# Machine-learning estimates

At the ML-r2SCAN level, C5H10N2S5 (space group P-1) shows an ε(0) of 4.74. According to ML-r2SCAN and r2SCAN+rVV10, orthorhombic SrScFeO4 (space group #62) has an ε(0) of 22.5. According to ML-r2SCAN, monoclinic bismuth orthophosphate (space group #15) has an ε(0) of 26.1. According to ML-r2SCANh, orthorhombic PbIn2O4 (space group #40) has an ε(0) of 24.3. According to ML-r2SCAN, monoclinic Na8Cu5O10 (space group #8) has an ε(0) of 9.3. At the ML-PBEsol+U level, tetragonal magnesium difluoride (space group #136) shows an ε(0) of 5.38. According to ML-r2SCAN, orthorhombic strontium dialuminate (space group #31) has an ε(0) of 10.9. According to ML-r2SCAN and HSE06, RbBaF3 (space group I4mm) has an ε(0) of 8.0. At the ML-r2SCAN+U, with HSE06's ε∞ level, Ag2CoScO4 (space group P2/c) shows an ε(0) of 10.8. At the ML-r2SCAN and HSE06 level, La3Ti2Ge4Sb3O24 (space group P-1) shows an ε(0) of 17.7. At the ML-r2SCAN level, monoclinic Be3ZnSiAs2O11 (space group #12) shows an ε(0) of 9.9. At the ML-r2SCANh level, tetragonal ordered Mg0.5Zn0.5In2SiN4 (space group #81) shows an ε(0) of 10.2. According to ML-r2SCAN+U and HSE06, tetragonal Ra3FeSbO7 (space group #107) has an ε(0) of 18.5. According to ML-r2SCAN and HSE06, triclinic Cu5AuGe5BO18 (space group #1) has an ε(0) of 6.9. At the ML-r2SCAN level, tetragonal TlSmTe2O8 (space group #126) shows an ε(0) of 18.2. At the ML-r2SCAN level, triclinic BaCaPdO4 (space group #2) shows an ε(0) of 15.3.